Values estimated by a neural network for possibly hypothetical materials (not simulated directly).

Formula; Space group; Functional; Absorptive part of the interband relative permittivity at 0.5 eV
Mg₆Zn₁₂Sn₂Pt₉Au₃; Pmmm, #47; ML-r²SCAN; 106
Ca₅Cu₂GePt₄; P6₃/mmc, #194; ML-r²SCAN; 53
LaZr₄Te₈; R3̄m, #166; ML-r²SCAN+rVV10; 6
ordered HfZr₀.₅Ti₀.₅NbMo; I4̄m2, #119; ML-r²SCAN; 117
Pm₂PdSn₈; P4/mmm, #123; ML-r²SCAN; 132
Ni₂RhIn; Pmmn, #59; ML-r²SCAN; 77
CaYAl₂; Cmcm, #63; ML-r²SCAN; 34
CaHfGaNi₂Pt; P3m1, #156; ML-r²SCAN; 58
MgV₂Zn₃SnIr; P4/mmm, #123; ML-r²SCAN; 27
Ag₆AlSi; P4/mmm, #123; ML-r²SCAN; 73
Ba₂V₂Mg₃; C2/m, #12; ML-r²SCAN; 49
Sc₈Co₆Re₃Si₆; Pmm2, #25; ML-r²SCAN; 43
Ca₂CuZn₅; Cmcm, #63; ML-r²SCAN; 123
Ca₃Au₂Si₄; C2/m, #12; ML-r²SCAN; 27
Ni₂Sn; P6₃/mmc, #194; ML-r²SCAN; 34
Sr₂MgReNiSn₆; P3̄m1, #164; ML-r²SCAN; 53
GeNiCuSn; P-6m2; ML-r²SCAN; 55
Zr₂Pd₄AuSi₃; R3m, #160; ML-r²SCAN; 56
Hf₂Pd₄BiFe₃; Pbca, #61; ML-r²SCAN+rVV10; 60
CaBa₁₄Zn; P6̄m2, #187; ML-r²SCAN; 55
NiSn8; P-62m; ML-r²SCAN; 168
Y₅SnSi₂; I4/mcm, #140; ML-r²SCAN; 43
SrCaCu; C2/m, #12; ML-r²SCAN; 67
La2YSe3; P-3m1; ML-r²SCAN+rVV10; 17
Sc4Zn2Co4Sn7Pd; F-43m; ML-r²SCAN; 48
Sb₃RhAl₃Ge₂; P6̄2m, #189; ML-r²SCAN; 34
DyTm₂Ru₂GaGe₂; Cmcm, #63; ML-r²SCAN; 40
RhRe₃; I4/mmm, #139; ML-r²SCAN; 65
Ni₄FeIn₅; P4/mmm, #123; ML-r²SCAN; 54
Mn6Fe2Co5IrPt4; P2; ML-r²SCAN; 61
SiNi2CuN; P4/mmm; ML-r²SCAN; 39
BaPd₂Ge₂; P4/nmm, #129; ML-r²SCAN; 62